At the ML-r2SCAN with HSE06 band edges level, a CuAl2/F-terminated diamond (111) Schottky contact (remark: this method failed a lab check) shows an electron injection barrier of 0.5 eV.
At the ML-r2SCAN level, the Li13Al11B12(032) surface (Pmm2) shows a γ_surf of 1.0 J/m².